These calculated values have been blurred a little, so none is exact

crystal	symmetry	system	method	remark	result
monoclinic HfO2	P21/c	Al on Hf's site next to Si on Hf's site	approximate HSE06	the host may rearrange around Al_Hf–Si_Hf(+1)	binding energy of the complex for Al_Hf⁰ + Si_Hf⁺ → (Al_Hf–Si_Hf)⁺ (positive = bound) 0.69 eV
wurtzite GaN	P63mc	B on Ga's site next to Mg on Ga's site	approximate HSE06	-	binding energy of the complex for EF at midgap (positive = bound) 0.38 eV
4H-SiC	-	phosphorus–fluorine complex (P_Si–F_C)	approximate HSE06	-	binding energy of the complex for F_C⁻ + P_Si⁺ → (F_C–P_Si)⁰ (positive = bound) 2.43 eV